A fitted model's guesses for real and hypothetical materials.

[ML-DFT-r2SCAN] orthorhombic Mg₅CaGe₂ [Immm]: ωp = 2.7 eV
[ML-DFT-r2SCAN] orthorhombic Co₅Nb₃ [Cmmm], (151) face: vacuum work function = 4.4 eV